# Values estimated by a neural network for real and hypothetical materials (not simulated directly)

[ML-HSE] tetragonal Be2SnSiAs4 (space group I-4), Nb(Sn) (remark: further charges may be stable): acceptor ionization energy (0/1-) = 0.86 eV
[ML-r²SCAN] orthorhombic ZnLu2O4 (1 3 0) (space group Cmcm): VBM depth below vacuum = 4.84 eV